Approximate values from a learned model:

ML-r2SCAN+rVV10 run on amorphous La0.49Sc0.31Ti0.2O1.6 (remark: a learned potential made the glass) finished: energy of formation ΔE_f = -3.7 eV atom⁻¹
ML-RPBE run on monoclinic Cu2La2Se3S(10-2) (P21) finished: E_ad of H using RPBE = 0.8 eV